Estimates for ideal, clean interfaces

rhombohedral RbLaO2(0001) on cubic ZrO2(111) was studied in ML-r²SCAN+rVV10, where its W_sep equals 0.36 J/m2.
Within ML-r²SCAN+rVV10, rutile RuO2(100) on TaN(10-11) (P-62m) is found to have a W_sep of 3.78 J/m2.
Within ML-r²SCAN+rVV10, monoclinic AlNbO4(20-1) on monoclinic ZrO2(110) is found to have a W_sep of 1.32 J/m2.
Within ML-r²SCAN+rVV10, P63/mmc Tb(10-10) on Pnnm OsP2(010) (remark: this method failed a lab check: work of separation) is found to have a W_sep of 3.29 J/m2.
tetragonal MnAl(001) on tetragonal LaCuOS(102) was studied in ML-r²SCAN+rVV10 (remark: this method failed a lab check: work of separation), where its W_sep equals 1.79 J/m2.
Within ML-r²SCAN+rVV10, a film of Co(0001) on FeB-type HfSi(210) (remark: this method has passed no lab check, and failed one on pairs that react) is found to have a W_sep of 3.79 J/m2.
Pmmn Ag3Sn(100) on P-6m2 ZrTe(11-20) was studied in ML-r²SCAN+rVV10, where its W_sep equals 1.33 J/m2.
orthorhombic Ag2O3(110) on orthorhombic Cs2Se3(110) was studied in ML-r²SCAN+rVV10, where its W_sep equals 1.38 J/m2.
Within ML-r²SCAN+rVV10, a film of Zn(0001) on thortveitite-type Sc2Si2O7(110) (remark: this method failed a lab check: a work of adhesion's change between two substrates) is found to have a W_sep of 0.42 J/m2.
Within ML-r²SCAN+rVV10, hexagonal Pt2Ge(10-10) on orthorhombic RuB2(001) is found to have a W_sep of 3.62 J/m2.
La(001) on TaN-ended Ta2N(11−21) (ε-Fe2N structure) was studied in ML-r²SCAN+rVV10 (remark: this method has passed no lab check, and failed one on pairs that react), where its W_sep equals 2.52 J/m2.
Within ML-r²SCAN+rVV10, tetragonal Ba2TiSi2O8(100) on orthorhombic SrCO3(100) is found to have a W_sep of 1.08 J/m2.
tetragonal LaCuOS(001) on cubic ZnGa2O4(100) was studied in ML-r²SCAN+rVV10, where its W_sep equals 1.46 J/m2.
bcc W(110) on orthorhombic V3B4(110) was studied in ML-r²SCAN+rVV10, where its W_sep equals 5.2 J/m2.
Within ML-r²SCAN+rVV10, SiO2(001) (P41212) on half-Heusler LiZnN(100) is found to have a W_sep of 3.15 J/m2.
Within ML-r²SCAN+rVV10, fcc Co(100) on rhombohedral NaInS2(10-14) (remark: this method failed a lab check: work of separation) is found to have a W_sep of 1.7 J/m2.
Within ML-r²SCAN+rVV10, monoclinic La2Si2O7(011) on rhombohedral MoS2(0001) is found to have a W_sep of 0.32 J/m2.
CsCl-type SmRh(111) on hexagonal perovskite Ba5Ta4O15(0001) was studied in ML-r²SCAN+rVV10 (remark: this method failed a lab check: work of separation), where its W_sep equals 1.67 J/m2.
Within ML-r²SCAN+rVV10, cubic Pd3Sn(111) on monoclinic NbSb2(10-1) is found to have a W_sep of 1.69 J/m2.
P6322 Ni3N(10-11) on I41/amd YPO4(100) was studied in ML-r²SCAN+rVV10 (remark: this method failed a lab check: work of separation), where its W_sep equals 1.07 J/m2.
Within ML-r²SCAN+rVV10, a film of Pd(001) on CuAl2-type Ta2Si(112) (remark: this method has passed no lab check, and failed one on pairs that react) is found to have a W_sep of 4.55 J/m2.
monoclinic Nb2Se(100) on hexagonal Mg(10-10) was studied in ML-r²SCAN+rVV10, where its W_sep equals 1.45 J/m2.
tetragonal ZrAl3(001) on tetragonal TaP(001) was studied in ML-r²SCAN+rVV10, where its W_sep equals 4.07 J/m2.
I4/mmm In(110) on Fm-3m ThP(100) was studied in ML-r²SCAN+rVV10, where its W_sep equals 1.12 J/m2.